Machine-learning estimates, not calculations

monoclinic In6S7 (001) with a NaCl-type HoN (100) overlayer by ML-r²SCAN+rVV10 → interface separation energy 0.67 J m-2
cubic Pr2O3 (100) with an antifluorite Ir2P (100) overlayer by ML-r²SCAN+rVV10 (remark: this method failed a lab check: work of separation) → interface separation energy 2.02 J m-2
tetragonal Nb4O5 (201) with a cubic Ca (111) overlayer by ML-r²SCAN+rVV10 → interface separation energy 1.82 J m-2
MgAl2O4 (001) (spinel type) with a Cu (111) overlayer by ML-r²SCAN+rVV10 (remark: this method failed a lab check: a work of adhesion's change between two substrates) → work of interfacial separation per unit area 0.75 J m-2
monoclinic LaTaO4 (001) with a cubic TaIr3 (110) overlayer by ML-r²SCAN+rVV10 (remark: this method failed a lab check: work of separation) → interface separation energy 2.21 J m-2
tetragonal Sr3Ti2O7 (001) with a cubic CaO (100) overlayer by ML-r²SCAN+rVV10 → interface separation energy 0.63 J m-2
perovskite GdScO3 (001) with a bcc Mo (100) overlayer by ML-r²SCAN+rVV10 (remark: this method failed a lab check: work of separation) → interface separation energy 2.59 J m-2
rhombohedral NaRhO2 (10-14) with a hexagonal SrCuAs (10-10) overlayer by ML-r²SCAN+rVV10 → interface separation energy 0.79 J m-2